Surrogate-model predictions

{"compound": "ScB12(111)/GaS(0001) interface", "method": "ML-r2SCAN+rVV10", "remark": "this method failed a lab check: work of separation", "ideal work of separation (W_sep) [J m⁻²]": 0.31}
{"compound": "C2/c Ta6S(001) on P63/mmc InSe(0001)", "method": "ML-r2SCAN+rVV10", "remark": "this method failed a lab check: work of separation", "ideal work of separation (W_sep) [J m⁻²]": 2.36}
{"compound": "NiSi(111)/Pd2B(010) interface", "method": "ML-r2SCAN+rVV10", "ideal work of separation (W_sep) [J m⁻²]": 3.22}
{"compound": "TaNi2(001)/W2B(001) interface", "method": "ML-r2SCAN+rVV10", "ideal work of separation (W_sep) [J m⁻²]": 5.31}